Surrogate-model predictions

MoSi2-type TaNi2(001) grown on half-Heusler NdPdBi(100)
functional: estimated r2SCAN+rVV10
remark: this method failed a lab check: work of separation
W_sep: 2.63 J m-2

I-42d ZnCN2(110) on I41/a CaMoO4(112)
functional: estimated r2SCAN+rVV10
W_sep: 0.57 J m-2

rhombohedral Sb(0001) grown on cubic LaB6(111)
functional: estimated r2SCAN+rVV10
W_sep: 0.62 J m-2

bcc Li(110) grown on tetragonal AlGaAs2(100) [zincblende (110)]
functional: estimated r2SCAN+rVV10
remark: this method failed a lab check: work of separation
W_sep: 1.53 J m-2

hexagonal Co(10-10) grown on tetragonal Nd2O2Te(103)
functional: estimated r2SCAN+rVV10
remark: this method failed a lab check: work of separation
W_sep: 1.63 J m-2

rhombohedral CaCN2(01-12) grown on tetragonal Ca2ZnN2(001)
functional: estimated r2SCAN+rVV10
W_sep: 0.87 J m-2

hexagonal Nb4AlC3(0001) grown on hexagonal ZrNi3(10-10)
functional: estimated r2SCAN+rVV10
W_sep: 4.88 J m-2

Fm-3m HfN(100) on P4/mmm MnAl(001)
functional: estimated r2SCAN+rVV10
W_sep: 2.81 J m-2

cubic ScSb(100) grown on bcc Cs(100)
functional: estimated r2SCAN+rVV10
W_sep: 0.7 J m-2

monoclinic TaAs2(10-1) grown on body-centered tetragonal In(110)
functional: estimated r2SCAN+rVV10
W_sep: 1.05 J m-2

Pa-3 RuS2(100) on C2/m Al2O3(100)
functional: estimated r2SCAN+rVV10
W_sep: 0.49 J m-2

Hf(0001) coating on YB6(111) (calcium hexaboride structure)
functional: estimated r2SCAN+rVV10
remark: this method has passed no lab check, and failed one on pairs that react
W_sep: 3.47 J m-2

P6222 NbGe2(0001) on Pnnm FeSe2(101)
functional: estimated r2SCAN+rVV10
remark: this method failed a lab check: work of separation
W_sep: 1.58 J m-2

cubic ZnAl2O4(110) grown on perovskite CaSnO3(001)
functional: estimated r2SCAN+rVV10
W_sep: 2.89 J m-2

tetragonal Ta4N5(100) grown on tetragonal InGaAs2(100) [zincblende (110)]
functional: estimated r2SCAN+rVV10
remark: this method failed a lab check: work of separation
W_sep: 1.37 J m-2

tetragonal Sn(101) grown on rhombohedral YI3(0001)
functional: estimated r2SCAN+rVV10
remark: this method failed a lab check: work of separation
W_sep: 0.22 J m-2

orthorhombic IrGe(001) grown on CsCl-type TbZn(100)
functional: estimated r2SCAN+rVV10
W_sep: 3.74 J m-2

I4/mcm Co2B(101) on F-43m AlP(110)
functional: estimated r2SCAN+rVV10
remark: this method failed a lab check: work of separation
W_sep: 2.4 J m-2

cubic GaAs(100) grown on tetragonal AgIn5Se8(001)
functional: estimated r2SCAN+rVV10
W_sep: 1 J m-2

tetragonal FePd(101) grown on hexagonal NbSi2(10-10)
functional: estimated r2SCAN+rVV10
W_sep: 3.66 J m-2

P-3m1 Ta2C(01-11) on Pnma IrSi(011)
functional: estimated r2SCAN+rVV10
W_sep: 3.62 J m-2

orthorhombic Y4C5(010) grown on monoclinic TaAs2(20-1)
functional: estimated r2SCAN+rVV10
W_sep: 2.2 J m-2

cubic YPo(100) grown on tetragonal Zr3GeO8(001)
functional: estimated r2SCAN+rVV10
remark: this method failed a lab check: work of separation
W_sep: 2.18 J m-2

I4/mcm Mo2B(211) on P-3m1 PdTe2(0001)
functional: estimated r2SCAN+rVV10
W_sep: 2.17 J m-2

monoclinic ZrTe3(10-1) grown on L10 MnPt(110)
functional: estimated r2SCAN+rVV10
W_sep: 1.73 J m-2

cubic Co2MnSi(110) grown on orthorhombic Bi2TeO5(100)
functional: estimated r2SCAN+rVV10
remark: this method failed a lab check: work of separation
W_sep: 1.16 J m-2

P63/mmc Nb2AlC(0001) on Im-3m Ta(100)
functional: estimated r2SCAN+rVV10
W_sep: 4.31 J m-2

cubic TiPtGe(110) grown on cubic BaSnO3(100)
functional: estimated r2SCAN+rVV10
W_sep: 2.66 J m-2

P4/mmm Ba2Nb5O9(001) on Pmna PdP2O6(010)
functional: estimated r2SCAN+rVV10
remark: this method failed a lab check: work of separation
W_sep: 1.82 J m-2

NiAs-type RhTe(10-10) grown on orthorhombic SrHfO3(001)
functional: estimated r2SCAN+rVV10
remark: this method failed a lab check: work of separation
W_sep: 0.64 J m-2

cubic ScPt3(100) grown on cubic TiRu(110)
functional: estimated r2SCAN+rVV10
W_sep: 4.74 J m-2

hexagonal WN(10-10) grown on cubic PbSe(110)
functional: estimated r2SCAN+rVV10
remark: this method failed a lab check: work of separation
W_sep: 0.63 J m-2